{"compound": "B4Mo3Sc3 (121)", "space_group": "P2/c", "method": "ML-r²SCAN", "surface energy [J/m2]": 2.3}